Al1 Ca2 Cu1 Ru2 [Ibam, No. 72]
functional: ML-r2SCAN
reflectance (650 nm): 58 %

Au1 Sc2 Y1 [Immm, No. 71]
functional: ML-r2SCAN
reflectance (650 nm): 52 %